{"compound": "amorphous Zr57Zn43 oxide", "method": "ML-r2SCAN+rVV10", "remark": "a learned potential made the glass", "Young's modulus [GPa]": 121}
{"compound": "glassy Te51Se31Si18", "method": "ML-r2SCAN+rVV10", "remark": "a learned potential made the glass", "Young's modulus [GPa]": 15.1}